Within ML-r2SCAN meta-GGA, ZnInCrS4 [Imma] is found to have an energetic preference for ferromagnetism over the lowest-lying alternative ordering of -9 meV per magnetic atom.